Surrogate-model predictions

N on Si's site next to interstitial H in 4H-SiC in P63mc was studied in ML-estimated DFT-HSE06, where its binding energy for $\mathrm{N_{Si}}^{×}$ + $\mathrm{H_{i}}^{•}$ → ($\mathrm{N_{Si}}$–$\mathrm{H_{i}}$)$^{•}$ (energy cost of separating the pair) equals 1.87 eV.
A $\mathrm{Co_{i}}$-$\mathrm{Se_{Si}}$ pair in silicon was studied in ML-DFT-HSE06, where its binding energy for Fermi energy at the valence band edge (energy cost of separating the pair) equals -0.76 eV.
Within surrogate DFT-HSE06, a $\mathrm{Zr_{Sn}}$-$\mathrm{Mg_{Sn}}$ pair in tetragonal rutile tin dioxide is found to have a binding energy for $\mathrm{Mg_{Sn}}$′′ + $\mathrm{Zr_{Sn}}^{×}$ → ($\mathrm{Mg_{Sn}}$–$\mathrm{Zr_{Sn}}$)′′ (energy cost of separating the pair) of 0.26 eV.
Within ML-DFT-HSE06, a $\mathrm{Ti_{Ga}}$-$\mathrm{Al_{Ga}}$ pair in gallium phosphide (remark: shallow levels aren't counted) is found to have an E(+1/0) - E$_{VBM}$ of 0.97 eV.
Within ML-predicted DFT-HSE06, B on La's site next to Y on La's site in hexagonal La2O3 in P-3m1 (remark: shallow levels aren't counted) is found to have an E(+2/+1) - E$_{VBM}$ of 0.59 eV.
A $\mathrm{Ge_{Ga}}$-$\mathrm{Ga_{O}}$ pair in monoclinic gallium oxide was studied in surrogate DFT-HSE06, where its binding energy for $\mathrm{Ga_{O}}^{×}$ + $\mathrm{Ge_{Ga}}^{•}$ → ($\mathrm{Ga_{O}}$–$\mathrm{Ge_{Ga}}$)$^{•}$ (energy cost of separating the pair) equals 0.61 eV.
Interstitial gallium ($\mathrm{Ga_{i}}$) diffusion in cuprite cuprous oxide (singly positive) was studied in ML-DFT-r2SCAN, where its migration barrier equals 0.52 eV.
A $\mathrm{Te_{N}}$-$\mathrm{Re_{Ga}}$ pair in gallium nitride was studied in estimated DFT-HSE06 (remark: shallow levels aren't counted), where its E(+2/+1) - E$_{VBM}$ equals 1.81 eV.